Estimates, from a fitted model

# ML-estimated shear modulus G [GPa]; ML-estimated Debye temperature [kelvin]; ML-estimated heat conductivity [W/mK]
Br$_{15}$Gd$_{2}$Na$_{6}$Sm: 8.9, 164, 0.58
CsSi$_{5}$BO$_{12}$: 49.0, 556, 2.4
BeNaN (space group P2$_{1}$/c, monoclinic): 47.8, 644, 9
Al$_{1.01}$Co$_{0.495}$Ni$_{0.396}$Ru$_{0.099}$: 95, 548, 42
Mn$_{2}$N (space group Pn-3m, cubic): 88, 490, 11
Ho$_{4}$Mn$_{3}$O$_{9}$: 62, 394, 3.2
Ba2ZrPtSe6 (space group Fm-3m): 22.2, 196, 0.8
Mo$_{5}$GeB$_{2}$: 139, 484, 22